Estimated by a model fitted to DFT

When the complex formed by antimony incorporated on the silicon sublattice and nitrogen incorporated on the silicon sublattice in zincblende Si0.5Ge0.5 (ordered arrangement of the alloy atoms) is calculated with ML-HSE06 (remark: shallow levels aren't counted), the (2+/1+) double donor level above the valence band is 0.07 eV. When Be on In's site next to Y on In's site in bixbyite In2O3 [Ia-3] is calculated with ML-estimated HSE06 (remark: shallow levels aren't counted), the (0/1−) acceptor level above the valence band is 1.24 eV. We ran estimated HSE06 on the complex formed by copper at an interstitial site and tantalum incorporated on the hafnium sublattice in monoclinic HfO2 (remark: shallow levels aren't counted) and found that its (1−/2−) double acceptor level above the valence band is 5.43 eV. When the complex formed by yttrium incorporated on the tin sublattice and calcium incorporated on the tin sublattice in rutile SnO2 is calculated with ML-estimated HSE06 (remark: shallow levels aren't counted), the (1−/2−) double acceptor level above the valence band is 1.54 eV. When a vacancy of N next to interstitial Co in h-BN [P63/mmc] is calculated with ML-HSE06 (remark: shallow levels aren't counted), the (1+/0) donor level above the valence band is 3.25 eV. We ran ML-estimated HSE06 on the complex formed by manganese at an interstitial site and substitutional selenium in diamond (C) (remark: shallow levels aren't counted) and found that its (1+/0) donor level above the valence band is 3.76 eV. When the complex formed by the oxygen vacancy and cadmium incorporated on the hafnium sublattice in ordered Hf0.5Zr0.5O2 [Pc] (ordered arrangement of the alloy atoms) is calculated with ML-estimated HSE06 (remark: shallow levels aren't counted), the (0/2−) transition level above the valence band is 4.08 eV. When the complex formed by interstitial oxygen and carbon incorporated on the lanthanum sublattice in hexagonal La2O3 [P-3m1] is calculated with estimated HSE06 (remark: shallow levels aren't counted), the (2+/1+) double donor level above the valence band is 1.05 eV. We ran ML-predicted HSE06 on Ta on Ga's site next to interstitial Cr in wurtzite GaN [P63mc] (remark: shallow levels aren't counted) and found that its (4+/3+) transition level above the valence band is 0.78 eV. When an aluminum-vacancy complex in Si is calculated with surrogate HSE06 (remark: shallow levels aren't counted), the (1+/0) donor level above the valence band is 0.21 eV. When the complex formed by calcium incorporated on the zirconium sublattice and barium incorporated on the zirconium sublattice in m-ZrO2 is calculated with surrogate HSE06 (remark: shallow levels aren't counted), the (2−/4−) transition level above the valence band is 2.27 eV. When Cl on C's site next to N on C's site in 3C-SiC [F-43m] is calculated with surrogate HSE06 (remark: shallow levels aren't counted), the (3+/2+) triple donor level above the valence band is 1.2 eV. When Na on Ca's site next to interstitial Ni in CaF2 [Fm-3m] is calculated with ML-HSE06 (remark: shallow levels aren't counted), the (1+/0) donor level above the valence band is 4.03 eV. We ran ML-predicted HSE06 on the complex formed by tantalum incorporated on the aluminum sublattice and tin incorporated on the aluminum sublattice in AlN (remark: shallow levels aren't counted) and found that its (2+/1+) double donor level above the valence band is 3.27 eV. We ran ML-estimated HSE06 on N on O's site next to Sr on Hf's site in HfSiO4 [I41/amd] (remark: shallow levels aren't counted) and found that its (3+/2+) triple donor level above the valence band is 1.17 eV. We ran ML-HSE06 on the complex formed by the oxygen vacancy and rhenium incorporated on the titanium sublattice in rutile TiO2 (remark: shallow levels aren't counted) and found that its (3+/2+) triple donor level above the valence band is 2.8 eV. When the complex formed by interstitial oxygen and lithium at an interstitial site in bixbyite Y2O3 is calculated with estimated HSE06 (remark: shallow levels aren't counted), the (1+/1−) transition level above the valence band is 1.72 eV. When C on P's site next to interstitial N in zinc-blende GaP [F-43m] is calculated with ML-predicted HSE06 (remark: shallow levels aren't counted), the (0/1−) acceptor level above the valence band is 1.2 eV. We ran ML-estimated HSE06 on the complex formed by potassium at an interstitial site and barium incorporated on the silicon sublattice in alpha-quartz SiO2 (remark: shallow levels aren't counted) and found that its (0/1−) acceptor level above the valence band is 2.5 eV. When Be on Al's site next to Ca on Al's site in alpha-Al2O3 [R-3c] is calculated with ML-predicted HSE06 (remark: shallow levels aren't counted), the (1+/0) donor level above the valence band is 0.92 eV. When the complex formed by nitrogen at an interstitial site and germanium incorporated on the gallium sublattice in beta-Ga2O3 is calculated with ML-HSE06 (remark: shallow levels aren't counted), the (2+/1+) double donor level above the valence band is 1.94 eV. We ran surrogate HSE06 on the complex formed by molybdenum incorporated on the indium sublattice and lutetium incorporated on the indium sublattice in InP (remark: shallow levels aren't counted) and found that its (1+/0) donor level above the valence band is 1.11 eV. When the complex formed by sodium at an interstitial site and selenium incorporated on the arsenic sublattice in GaAs is calculated with ML-predicted HSE06 (remark: shallow levels aren't counted), the (2+/0) transition level above the valence band is 1.18 eV. When Li on W's site next to Te on S's site in 2H-WS2 [P63/mmc] is calculated with surrogate HSE06 (remark: shallow levels aren't counted), the (0/1−) acceptor level above the valence band is 0.31 eV. When the complex formed by carbon at an interstitial site and phosphorus incorporated on the nitrogen sublattice in beta-Si3N4 is calculated with surrogate HSE06 (remark: shallow levels aren't counted), the (1−/2−) double acceptor level above the valence band is 4 eV. We ran estimated HSE06 on the complex formed by potassium incorporated on the indium sublattice and beryllium incorporated on the zinc sublattice in ZnGaInO4 [P2/m] (ordered arrangement of the alloy atoms) (remark: shallow levels aren't counted) and found that its (1+/0) donor level above the valence band is 0.43 eV. We ran ML-estimated HSE06 on the complex formed by titanium incorporated on the zinc sublattice and arsenic incorporated on the sulfur sublattice in zincblende ZnS (remark: shallow levels aren't counted) and found that its (0/1−) acceptor level above the valence band is 2.75 eV. We ran ML-estimated HSE06 on the complex formed by rhenium incorporated on the aluminum sublattice and chlorine incorporated on the oxygen sublattice in rhombohedral AlLaO3 (remark: shallow levels aren't counted) and found that its (4+/3+) transition level above the valence band is 2.09 eV. When In on Zn's site next to interstitial C in wurtzite ZnO [P63mc] is calculated with ML-predicted HSE06 (remark: shallow levels aren't counted), the (2+/1+) double donor level above the valence band is 1.16 eV. We ran ML-estimated HSE06 on the complex formed by the boron vacancy and an arsenic-on-boron antisite in c-BAs (remark: shallow levels aren't counted) and found that its (1+/0) donor level above the valence band is 0.55 eV. We ran ML-estimated HSE06 on the complex formed by nickel at an interstitial site and iron incorporated on the germanium sublattice in α-quartz GeO2 [P3_121] (remark: shallow levels aren't counted) and found that its (1+/0) donor level above the valence band is 3.1 eV. We ran estimated HSE06 on the complex formed by interstitial arsenic and magnesium incorporated on the gallium sublattice in CuAu-I ordered In0.5Ga0.5As (ordered arrangement of the alloy atoms) (remark: shallow levels aren't counted) and found that its (1+/0) donor level above the valence band is 0.35 eV.